Learned estimates of DFT results for real and hypothetical materials.

Hf3MgZrCo2Ni4 [P4/m, #83] was studied in ML-r2SCAN, where its estimated band gap equals 0.00 eV. Sr2Ca2MgGe4Ir [Cmm2, #35] was studied in ML-r2SCAN, where its estimated band gap equals 0.00 eV. Within ML-r2SCAN, Sc11Mn4Si3As5 [P4, #75] is found to have an estimated band gap of 0.00 eV. the barium cerium bismuth oxide Ba2CeBiO6 [P4/m, #83] was studied in ML-r2SCAN, where its estimated band gap equals 0.18 eV. Ti2NBr2 [P-3m1, #164] was studied in ML-r2SCAN, where its estimated band gap equals 0.00 eV. Within ML-r2SCAN, the zirconium tantalum indium carbide ZrTa2InC2 [P-6m2, #187] is found to have an estimated band gap of 0.00 eV. the rubidium lead mercury bromide Rb2PbHgBr6 [P1, #1] was studied in ML-r²SCAN+rVV10, where its estimated band gap equals 2.16 eV. Within ML-r2SCAN, PtAg2Au6 intermetallic [C2/m, #12] is found to have an estimated band gap of 0.00 eV.